* C<sub>9</sub>Nd<sub>12</sub>LaIO<sub>5</sub> (No. 2): ML-r2SCAN+rVV10 formation energy with spin-orbit coupling -1.40 eV/atom
* Ru<sub>3</sub>Sc (No. 221): ML-r²SCAN formation energy with spin-orbit coupling -0.17 eV/atom
* dysprosium gold gallium silicide (Dy$_{2}$AuGa$_{6}$Si$_{4}$) (R-3m): ML-r²SCAN formation energy with spin-orbit coupling -0.36 eV/atom
* W<sub>2</sub>AmNaO<sub>8</sub> (No. 82): ML-r²SCAN formation energy with spin-orbit coupling -2.64 eV/atom
* Sn<sub>2</sub>Ti<sub>5</sub>Y (No. 71): ML-r²SCAN formation energy with spin-orbit coupling -0.33 eV/atom
* RePdBi6 (R-3): ML-r2SCAN+rVV10 formation energy with spin-orbit coupling 0.16 eV/atom
* H<sub>4</sub>Te<sub>5</sub>S (No. 59): ML-r²SCAN formation energy with spin-orbit coupling 0.02 eV/atom
* Cu<sub>2</sub>Ag<sub>3</sub>Sr<sub>4</sub> (No. 12): ML-r²SCAN formation energy with spin-orbit coupling -0.15 eV/atom
* TaTiSrKO<sub>6</sub> (No. 99): ML-r²SCAN formation energy with spin-orbit coupling -3.18 eV/atom
* Zn<sub>2</sub>Pt<sub>3</sub>Mo (No. 123): ML-r²SCAN formation energy with spin-orbit coupling -0.49 eV/atom
* TeTi<sub>3</sub>O<sub>8</sub> (No. 129): ML-r²SCAN formation energy with spin-orbit coupling -2.60 eV/atom
* CaNiO2 (Cmcm): ML-r²SCAN formation energy with spin-orbit coupling -2.09 eV/atom
* ZnRhPt<sub>2</sub> (No. 166): ML-r²SCAN formation energy with spin-orbit coupling -0.28 eV/atom
* Pd<sub>2</sub>Rh<sub>3</sub>Nb<sub>3</sub> (No. 47): ML-r²SCAN formation energy with spin-orbit coupling -0.37 eV/atom
* SiTl<sub>4</sub> (No. 125): ML-r2SCAN+rVV10 formation energy with spin-orbit coupling 0.10 eV/atom
* Au<sub>2</sub>CuLa<sub>2</sub> (No. 71): ML-r²SCAN formation energy with spin-orbit coupling -0.66 eV/atom